{"compound": "hexagonal Nb3Ni3Ag4B2Pt6Au", "space_group": "No. 191", "method": "ML-r2SCAN meta-GGA", "shear modulus [GPa]": 61}
{"compound": "monoclinic uranyl oxide", "space_group": "No. 15", "method": "ML-r2SCAN meta-GGA", "hole mass [m_e]": 2.30}